Rough figures, taken from calculations and perturbed at random

[approximate HSE06] bulk 2H-WSe2, Ta substituting for W paired with Cl substituting for Se at nearest-neighbour distance: binding energy in the neutral charge state = 1.4 eV
[approximate HSE06] zinc-blende AlAs [F-43m], vacancy left by a missing Al atom with H at an interstitial site as its nearest neighbour (remark: v_Al–H_i can rearrange into a lower defect; v_Al can rearrange into a lower defect): energy gain upon v_Al(-1) + H_i(-1) → v_Al–H_i(-2) = 2.62 eV
[approximate HSE06] α-quartz SiO2 [P3221], substitutional C on the Si site directly beside C occupying one Si site (remark: the host may rearrange around C_Si–C_Si(-2); some electrons of C_Si–C_Si(-2) may be the host's own; some electrons of C_Si(-2) may be the host's own; the host may rearrange around C_Si(-2)): defect-pair binding energy for C_Si(-2) + C_Si(0) → C_Si–C_Si(-2) = 1.84 eV
[approximate HSE06] wurtzite AlN, Zr on Al's site next to a vacancy of N: complex binding energy, Zr_Al(+1) + v_N(+2) → Zr_Al–v_N(+3) = -0.8 eV
[approximate HSE06] zinc-blende CdTe, complex of one P atom in place of a host Te atom and the H_i defect at nearest-neighbour separation (remark: the host may rearrange around P_Te(+1)): Fermi-level-dependent binding energy at the valence band's top = 0.96 eV
[approximate HSE06] β-Ga2O3, Mg_Ga-Ga_i complex: neutral-state association energy = 4.13 eV
[approximate HSE06] 3C-GaP, Si on Ga's site next to Si on Ga's site: Fermi-level-dependent binding energy at the conduction band's bottom = 0.4 eV
[approximate HSE06] bixbyite In2O3, complex of a N_O substitution and Zr in place of one In atom: complex binding energy, N_O(+1) + Zr_In(+1) → N_O–Zr_In(+2) = 0.17 eV
[approximate HSE06] alpha-quartz GeO2 [P3121], F_O-Si_Ge complex: binding energy (positive if they attract) (F_O(+1) + Si_Ge(0) → F_O–Si_Ge(+1)) = 0.03 eV
[approximate HSE06] c-Si, nearest-neighbour pair of substitutional Ga on the Si site and Fe at an interstitial site: Fermi-level-dependent binding energy at mid-gap = 0.69 eV
[approximate HSE06] 4H-SiC, complex of one B atom in place of a host C atom and an interstitial C atom at nearest-neighbour separation (remark: B_C–C_i(+3) has rearranged away from the named sites): binding energy of the pair in charge state +3 = 5.2 eV
[approximate HSE06] rhombohedral LaAlO3, N at a site normally held by O in the first coordination shell of the N-on-O substitution: binding energy with pair and constituents neutral = 0.93 eV
[approximate HSE06] zinc-blende InP [F-43m], Si on In's site next to a vacancy of P: binding energy (Fermi level at the valence band's top) = -1.02 eV
[approximate HSE06] HfZrO4 [Pc], first-neighbour pair formed by the O vacancy and a single O vacancy, an ordered alloy: energy gain upon v_O(+2) + v_O(+2) → v_O–v_O(+4) = -0.53 eV
[approximate HSE06] α-Al2O3, F_O-Mg_Al pair: binding energy (positive if they attract) (F_O(+1) + Mg_Al(0) → F_O–Mg_Al(+1)) = 0.75 eV
[approximate HSE06] tetragonal SrTiO3, substitutional Sc on the Ti sublattice paired with a vacancy on the Sr site (remark: sensitive to the host's soft mode; the perfect host can distort, which the reference lacks): energy gain upon Sc_Ti(-1) + v_Sr(-2) → Sc_Ti–v_Sr(-3) = 0.05 eV